{"formula": "C5H9Br4CoN2", "sg": "P21", "xc": "ML-r2SCAN+rVV10", "effective mass of a hole (m*h) [mₑ]": 8.3}